Values estimated by a neural network for materials that may not exist (not simulated directly)

ML-r2SCAN+rVV10 with HSE06 band edges predicts that Li substituting for Zn in MgZnTe2 [P-4m2] (remark: further charges may be stable) has an acceptor ionization energy (−/0) of 0.23 eV.

ML-r2SCAN with hybrid band edges predicts that Ca0.2Mg0.8O/WS2 monolayer (remark: a learned potential made the glass; this method failed a lab check) has a conduction band discontinuity (barrier for electrons) of 2.80 eV.

ML-DFT (r2SCAN) predicts that a (100)-oriented Sn4Al6O12S surface [I-43m] has a surface formation energy of 1.26 J/m2.

ML-r2SCAN+rVV10 gives Sr2SnB4Se4S6 [Pmc21] a CBM effective mass of 0.65 mₑ.

ML-DFT (r2SCAN) predicts that a (110)-oriented VReSi4 surface [C2/m] has a workfunction of 4.39 eV.

ML-r2SCAN+rVV10 predicts that TlSnBiCl6 [P-31c] has a CBM effective mass of 0.89 mₑ.

ML-DFT (r2SCAN) predicts that PbBiCrTcO6 [R3] has an E_form of -1.68 eV atom⁻¹.

ML-r2SCAN+rVV10 predicts that Fm-3m Xe(110) on P63/mmc MoSe2(0001) (remark: this method failed a lab check) has a W_sep of 0.15 J/m2.

ML-r2SCAN+rVV10 with HSE06 band edges predicts that hexagonal WC(10-10) deposited on orthorhombic MoO3(100) (remark: this method failed a lab check) has an E_c − E_F at the interface of 0.34 eV.

ML-DFT (r2SCAN) gives a single manganese impurity atom in zirconium [P63/mmc] an enthalpy of solution from the pure element of 0.36 eV.

ML-r2SCAN with HSE06 band edges gives an As antisite on the Zn site in ZnSbAsO6 [P-31c] (remark: further charges may be stable) an acceptor ionization energy (−/0) of 3.70 eV.

ML-r2SCAN+rVV10 gives Cs6Na3MgH11 [Pnnm] a CBM effective mass of 0.62 mₑ.

ML-r2SCAN+rVV10 with HSE06 band edges predicts that tetragonal MoSi2(001) deposited on tetragonal AgLaOS(001) (remark: this method failed a lab check) has an E_c − E_F at the interface of 1.63 eV.

ML-hybrid DFT (HSE06) gives Ba3PdSc2O7 [P4/mmm] an estimated E_g of 2.53 eV.

ML-r2SCAN+rVV10 gives a (01-12)-oriented Hg11Cd15Te20Se6 surface [R3m] a surface formation energy of 0.34 J/m2.

ML-r2SCAN+rVV10 gives the Ag(111)/NbO(110) (niobium monoxide structure) interface (remark: this method failed a lab check) a W_sep of 2.08 J/m2.

ML-DFT (r2SCAN) gives Hf15Nb2Sn4O44 [Cm] an estimated E_g of 2.75 eV.

ML-hybrid DFT (HSE06) predicts that a (10-11)-oriented Zn2HgO3 surface [P-3m1] (from the bulk band edges) has an IP of 6.46 eV.

ML-r2SCAN and r2SCAN+rVV10 gives Na4Al3Sb3P4 [Cmcm] an optical dielectric constant of 8.3.

ML-r2SCAN+rVV10 gives Ba2ZnSbAs [P21/m] an E_form of -1.08 eV atom⁻¹.

ML-DFT (r2SCAN) gives a (021)-oriented V4Pd surface [Fmmm] a workfunction of 3.94 eV.

ML-DFT (r2SCAN) gives ScGe3 [Cmmm] an estimated E_g of 0.00 eV.

ML-DFT (r2SCAN) predicts that a stack with a mixed oxide of beryllium (50%) and samarium (50%) between amorphous SiO2 and amorphous HfO2 at a coverage of 3.6×10¹⁴ cations/cm² (remark: a learned potential made the glass; this method failed a lab check; the HfO2 is largely crystalline) has a V_t shift of -0.268 V.

ML-r2SCAN+rVV10 with HSE06 band edges gives the Ni(001)/LaGaO3(120) (orthorhombic perovskite structure) interface an E_c − E_F at the interface of 2.40 eV.